ML estimates (not calculations)

According to ML-r2SCAN with HSE06 band edges, a Tl substitutional on Bi in Bi2GeO5 in Cmc21, No. 36 (under the most favorable growth conditions for the defect) (remark: further charges may be stable) has a ΔH_f (E_F = E_VBM + E_g/2) of 1.03 eV.
At the ML-r2SCAN with HSE06 band edges level, a H vacancy in wülfingite (Zn(OH)2) (under the most favorable growth conditions for the defect) (remark: further charges may be stable) shows a ΔH_f (E_F = E_VBM + E_g/2) of 2.08 eV.